Crystal, Symmetry, Case, Method, Remark, Result
rhombohedral Y₅H₃NOS, "R3̄m, rhombohedral", -, ML-HSE06 hybrid DFT, -, estimated energy band gap 0.00 eV
orthorhombic BaTm₂Te₄, "Pnma, orthorhombic", -, an ML model of an optimally tuned hybrid with spin-orbit coupling, 4f levels left out, estimated energy band gap 1.55 eV
"amorphous SiO₂/HfO₂ with a mixed-oxide dipole layer (75% Pm, 25% La)", -, -, ML-r2SCAN meta-GGA, a learned potential made the glass; this method failed a lab check; the HfO2 is largely crystalline, change in threshold voltage -0.580 V
Zn4Ga3As3Rh8, P42/mnm, -, ML-r2SCAN meta-GGA, -, shear modulus 58 GPa
"amorphous Si–Ge–K–O (17.4 at.% Si, 13 at.% Ge, 5.8 at.% K and 63.8 at.% O)", -, -, ML-r²SCAN+rVV10, a learned potential made the glass, mass density 2.85 g/cm^3
CsK2TaO4, I-42m, O vacancy, ML-HSE06 hybrid DFT, further charges may be stable, transition level ε(+1/0) measured from the VBM 3.03 eV
tetragonal LiCu₂AsS₄, "I4̄2m, tetragonal", -, ML-r2SCAN meta-GGA, -, estimated energy band gap 0.79 eV
monoclinic CuPtF₆, "P2₁/c, monoclinic", for T = 300 K, ML-r2SCAN meta-GGA, -, lattice thermal conductivity κ_pure of isotopically pure material 3.7 W m⁻¹ K⁻¹